Learned estimates of DFT results for real and hypothetical materials (not calculations).

According to ML-RPBE, a (1 1 3) slab of Li3Hf8YCaN7 in P2/m has an energy of nitrogen adsorption with the revised Perdew–Burke–Ernzerhof (RPBE) functional of -2.63 eV.

At the ML-RPBE level, a (1 0 0) slab of CrSb2Sr in P4/mmm shows an energy of oxygen adsorption with the revised Perdew–Burke–Ernzerhof (RPBE) functional of -0.73 eV.

According to ML-RPBE, a (1 1 0) slab of RhInAlN3 in I-43m has an adsorption energy of OH calculated with the RPBE functional of -0.20 eV.

According to ML-BEEF-vdW, on RPBE's structures, a (0 0 1) slab of PtRhYCa in P4mm has an adsorption energy ΔE_ads of CO calculated with the BEEF-vdW functional of -1.47 eV.